Q: What does ML-r²SCAN with HSE06 band edges give for Fe on Tm's site in TmAgSe2 (P212121) (remark: further charges may be stable; 4f levels left out)?
A: The acceptor ionization energy (-1/0) is 0.45 eV.

Q: What does ML-r²SCAN with HSE06's shift give for amorphous Nb61Ge39 oxide (remark: a learned potential made the glass; this method failed a lab check)?
A: The predicted band gap energy by the Tauc method is 4.47 eV.